{"compound": "tetragonal Al4C2SeS", "space_group": "I-4", "system": "Ho_Al center, defect formation energy minimized over growth conditions", "method": "ML-r2SCAN with HSE06 band edges", "remark": "further charges may be stable", "E_form (E_F at midgap) [eV]": 2.87}
{"compound": "PtSn4 on Si(111)", "method": "ML-r2SCAN with HSE06 band edges", "remark": "this method failed a lab check", "electron Schottky barrier [eV]": 0.70}